Neither calculated nor measured, every value below is a machine-learned model's estimate of what the named method would find. Some random noise has been added.

Based on surrogate HSE06, the E<sub>bind</sub> for neutral defects (positive if bound) for a defect pair of a substitutional nitrogen impurity at the sulfur site and a chromium interstitial defect in tungstenite (WS<sub>2</sub>) (No. 194) is estimated at about 3.0 eV.
The entry for Sb on Si's site next to interstitial Au in α-quartz SiO2 (P3221) records the surrogate HSE06 complex binding energy (neutral defects, energy cost of separating the pair) as 4.8 eV.
System: potassium (110) bonded to titanium monosilicide (001) with an amount of oxygen equivalent to 1.14 ML in between (remark: this method has passed no lab check, and failed one on pairs that react); functional: surrogate r2SCAN+rVV10; relaxed work of adhesion: 1.8 J/m^2.
For a system consisting of interstitial ruthenium placed at the MoAl5-on-silicon (111) interface (remark: an idealized interface), the surrogate r2SCAN dopant segregation energy (positive if the dopant prefers the semiconductor interior to every interface site) is -3.5 eV.
When vanadium at an interstitial site in the interfacial region of gadolinium/silicon (001) (remark: an idealized interface) is treated with surrogate r2SCAN, the segregation energy is about -2.1 eV.
With surrogate HSE06, the binding energy (positive if they attract) (between neutral defects) for As on C's site next to interstitial Mo in 3C-SiC (F-43m) is about 0.56 eV.
Surrogate r2SCAN | germanium substituting for Si at the boundary between silicon (111) and a film of VCoSi (relaxed from COD 8102916) (remark: an idealized interface) | dopant segregation energy (best interface site relative to the semiconductor interior, negative if the interface is preferred) | -0.1 eV
The table lists the surrogate HSE06 incremental interstitial binding energy for the complex formed when a single tungsten interstitial joins a monovacancy with one Sn substituted in its first shell in Si (remark: all defects neutral) as about 2.78 eV.
The work of separation (relaxed separated slabs minus the joined interface, per unit area, with the impurity on its preferred side) for indium (101) deposited over boron at an areal density of 8.0 nm^-2 on vanadium monoboride (111) (remark: not checked against measurements), according to surrogate r2SCAN, is 1.6 J/m^2.
If surrogate HSE06 is used for Al_i–Mn_i in anatase titanium(IV) oxide, the resulting binding energy (neutral defects, energy cost of separating the pair) is about -0.1 eV.
The surrogate r2SCAN data give the relaxed work of separation (impurity left on the energetically preferred surface) for cobalt (0001)/titanium nitride (110) with 3.2 atoms/nm² of boron between film and substrate (remark: not checked against measurements) as about 4.0 J/m^2.
As for an interface between amorphous Ti0.6Zn0.4O1.6 and SiGe (001) containing one phosphorus atom in place of a host Si atom (remark: an idealized interface; a learned potential made the glass), the best-site segregation energy with surrogate r2SCAN comes out at about -0.60 eV.
What does surrogate r2SCAN give for the segregation energy (best interface site versus semiconductor bulk, negative values favour pile-up) of a single bismuth atom replacing Ge sitting between the lanthanum monosilicide film and the germanium (001) surface (remark: an idealized interface)? -2.2 eV.
Surrogate r2SCAN segregation energy (final minus initial energy as the dopant leaves the semiconductor interior for the best interface site) for the Lu3Si5 (AlB2 type with ordered vacancies)/germanium (001) interface with the beryllium-on-Ge substitution (remark: an idealized interface): about -1.64 eV.
For the ($\mathrm{Sb_{O}}$–$\mathrm{P_{In}}$) defect complex in bixbyite In$_{2}$O$_{3}$ (Ia-3), the binding energy (positive if they attract) (between neutral defects) at the surrogate HSE06 level of theory is 1.77 eV.
In this work, the pair binding energy (positive if bound) for neutral defects for F on O's site next to interstitial B in HfSiO4 (I41/amd) at the surrogate HSE06 level is about -0.4 eV.
In surrogate HSE06, the association energy (neutral defects, positive = bound) associated with a W atom occupying a Cu lattice site adjacent to the H interstitial (W_{Cu}–H_{i}) in cuprite Cu2O is 1.8 eV.
The surrogate HSE06 functional places the sequential binding energy (energy with which the preformed neutral cluster holds one further neutral interstitial) for interstitial ruthenium held at the vacancy-centred Be4V cluster in diamond cubic silicon at 2.3 eV.
